orthorhombic Zn₄Au₂Cu (No. 65)
functional: ML-r2SCAN
states at Fermi level: 0.26 per eV per atom

amorphous Ga55Fe36Si9 oxide
functional: ML-r2SCAN with HSE06's shift
remark: a learned potential made the glass; this method failed a lab check
refractive index at 633 nm: 1.91